Surrogate-model predictions

Crystal & Theory & Work per unit area to separate the interface into two free surfaces [J/m²] \\
\hline
AlSb(110)/HfS3(001) & surrogate r2SCAN+rVV10 & 0.42 \\
SrPd2(111)/LaRh(010) & surrogate r2SCAN+rVV10 & 1.65 \\